ErMg(100) (Pm-3m) deposited on Zn3P2(001) (P42/nmc) / ML-r²SCAN+rVV10 (remark: this method failed a lab check) / work of separation 2.9 J/m²
Pnma CaTiO3(100) on Pm-3m Pd3Sn(111) / ML-r²SCAN+rVV10 (remark: this method failed a lab check) / work of separation 1.0 J/m²